Rough figures, taken from calculations and perturbed at random.

For a vertical HfS₂/HfSe₂ heterostructure of monolayers (remark: this method failed a lab check: barrier for holes), approximate r²SCAN+rVV10 with HSE06 band edges gives the Ev(HfSe₂) - Ev(HfS₂) as about 0.87 eV.
In approximate r²SCAN+rVV10 with HSE06 band edges, the Ev(MoSeTe) - Ev(WSeTe) associated with WSeTe on MoSeTe (remark: this method failed a lab check: barrier for holes) is about -0.73 eV.
For a vertical WSTe/Mo₀.₂₅W₀.₇₅Se₂ heterostructure of monolayers (remark: this method failed a lab check: barrier for holes), we find the approximate r²SCAN+rVV10 with HSE06 band edges Ev(Mo₀.₂₅W₀.₇₅Se₂) - Ev(WSTe) to be -0.33 eV.
If approximate r²SCAN+rVV10 with HSE06 band edges is used for a vertical Mo₀.₂₅W₀.₇₅S₂/In2Se3-oct heterostructure of monolayers (remark: this method failed a lab check: barrier for holes), the resulting Ev(In₂Se₃-oct) - Ev(Mo₀.₂₅W₀.₇₅S₂) is -1.06 eV.
For CdCl2 on Sb2Te2Se (remark: this method failed a lab check: barrier for holes), the Ev(Sb₂Te₂Se) - Ev(CdCl₂) at the approximate r²SCAN+rVV10 with HSE06 band edges level of theory is 3.4 eV.
With the approximate r²SCAN+rVV10 with HSE06 band edges functional, the Ev(MoSSe) - Ev(MoSeS) for a vertical MoSeS/MoSSe heterostructure of monolayers (remark: this method failed a lab check: barrier for holes) works out to about 0.3 eV.
Approximate r²SCAN+rVV10 with HSE06 band edges predicts the Ev(MoSSe) - Ev(GaSe) for a vertical GaSe/MoSSe heterostructure of monolayers (remark: this method failed a lab check: barrier for holes) to be about 0.8 eV.
We consider a vertical HfNCl/In2Se3-tet heterostructure of monolayers (remark: this method failed a lab check: barrier for holes), for which the approximate r²SCAN+rVV10 with HSE06 band edges Ev(In₂Se₃-tet) - Ev(HfNCl) is 1.61 eV.
Q: What is the approximate r²SCAN+rVV10 with HSE06 band edges Ev(BN) - Ev(ScOBr) for a vertical ScOBr/BN heterostructure of monolayers (remark: this method failed a lab check: barrier for holes)? A: about 1.30 eV.
